Li3PSe4 [Pmn21], Li vacancy; ML-hybrid DFT (HSE06) (remark: further charges may be stable); E(0/-) - E_VBM 0.59 eV